Al2Fe3As6H2O25 (space group P-3m1) by ML-r2SCAN+U -> hole effective mass 6.1 m₀
Ni (space group P42/mnm), (100) surface by ML-DFT-PBEsol -> γ_surf 2.62 J/m^2
Cs2RbIn2Ta3O12 (space group Cm) by ML-r2SCAN+rVV10 -> predicted band-gap energy 3.65 eV
RhICl2 (space group Pnma) by ML-r2SCAN+rVV10, quasi-harmonic to first order -> r2SCAN-calculated average linear thermal expansivity at room temperature 20.2 ppm/°C
non-crystalline Nb0.73Si0.27Ox by ML-r2SCAN+rVV10 (remark: a learned potential made the glass) -> gravimetric density 3.61 g/cm3
CaAl2O4 (monocalcium aluminate) (space group Fd-3m), Ag on the Al site by ML-DFT-HSE06 (remark: further charges may be stable) -> ε(0/1+) − E_v 0.99 eV
non-crystalline Zn0.63W0.24Zr0.13Ox by ML-r2SCAN+rVV10 (remark: a learned potential made the glass) -> ΔE_f -2.13 eV atom⁻¹
Hf2ZrGe2Pb2O14 (space group Pbcn) by ML-TASK -> predicted band-gap energy 2.20 eV
Ca12Ag3RhTe16 (space group I-43m) by ML-r2SCAN+rVV10 -> modulus of rigidity (G) 12.0 GPa
non-crystalline Ti0.76W0.24Ox by ML-DFT-r2SCAN (remark: a learned potential made the glass) -> static dielectric constant 23.7
HgCdTeSe (space group R3m), Li on the Cd site by ML-DFT-HSE06 (remark: further charges may be stable) -> ε(1-/0) − E_v 0.02 eV
Al0.5Ga0.5As/Al0.1875Ga0.8125As grown on GaAs(110) by ML-HSE06+SOC (remark: this method failed a lab check) -> valence band offset ΔE_v (positive if lower in Al0.1875Ga0.8125As) -0.18 eV
RaZn11Ti24O60 (space group Imm2) by ML-DFT-r2SCAN -> predicted band-gap energy 3.07 eV
Ir (space group Fm-3m), dilute La solute by ML-DFT-r2SCAN -> impurity solution energy relative to its pure element 1.77 eV
amorphous Hf55Ti19Zr17Sc9 oxide by ML-DFT-r2SCAN (remark: a learned potential made the glass) -> static dielectric constant 21.6
fcc copper, Ga as a dilute alloying solute by ML-DFT-r2SCAN -> impurity solution energy relative to its pure element -0.45 eV
Tm2Cd3Ga3Ag3S12 (space group P-1) by ML-DFT-HSE06 (remark: 4f levels left out) -> predicted band-gap energy 2.56 eV
AgGeSiP3 (space group Cm), F at an interstitial site by an ML model of the study of a defect (r2SCAN, against HSE06's band edges) (remark: further charges may be stable) -> E_f(defect) at E_F = (E_V + E_C)/2 for the most favorable chemical potentials 1.39 eV
Re3Mn gate on amorphous HfO2, with 4.5 interfacial O atoms per nm² by ML-DFT-r2SCAN (remark: a learned potential made the glass; this method failed a lab check) -> effective workfunction Φ_eff 4.47 eV
Ag2S (silver sulfide) (space group Cmcm), at a temperature of 300 K by ML-DFT-r2SCAN -> isotopically pure lattice thermal conductivity 0.67 W m-1 K-1
Zr (zirconium) (space group P63/mmc), Ni as a dilute alloying solute by ML-DFT-r2SCAN -> impurity solution energy relative to its pure element 0.60 eV
La2ScAu4Ga3 (space group P-4m2) by ML-DFT-r2SCAN -> predicted band-gap energy 0.00 eV
ordered Cd0.75Mg0.25Se (space group P-43m), antisite Cd on the Mg sublattice, growth conditions most conducive to defect formation by ML-r2SCAN+rVV10 with HSE06 band edges (remark: further charges may be stable) -> defect formation energy with E_F halfway between the VBM and CBM -0.05 eV
GeNi12Ag3 (space group P4/mmm) by ML-DFT-r2SCAN -> plasma energy ħω_p 4.34 eV
MgAl4Si2PbO12 (space group P4mm) by ML-DFT-r2SCAN -> optical dielectric constant calculated with r2SCAN 3.17
Pu2ScUTl4InS10 (space group C2/m) by ML-r2SCAN+rVV10 -> ΔE_f -1.37 eV atom⁻¹
amorphous Ge0.7Ta0.3O2.15 on Si3Ge by ML-r2SCAN with hybrid band edges (remark: a learned potential made the glass; this method failed a lab check) -> conduction band offset ΔE_c (positive if lower in Si3Ge) 1.09 eV
KDySe2 (space group R-3m), N on the Se site by an ML model of the study of a defect (r2SCAN, against HSE06's band edges, with one trapped carrier's self-interaction removed) (remark: further charges may be stable) -> E_f(defect) at E_F = (E_V + E_C)/2 for the most favorable chemical potentials 1.21 eV
Rh4Zn2Ga3 (space group I4/mmm) by ML-DFT-r2SCAN -> plasma energy ħω_p 4.72 eV
IrSi on AlAs(110) by ML-DFT-r2SCAN -> interfacial energy per unit area (γ_int) 1.33 J/m^2
Tl2HBrCl2 (space group Cmc21) by ML-r2SCAN+rVV10 -> predicted band-gap energy 3.26 eV
crystalline Lu3Mg on amorphous Al2O3 with 2 O/nm² between them by ML-DFT-r2SCAN (remark: a learned potential made the glass) -> unrelaxed W_sep 4.09 J/m^2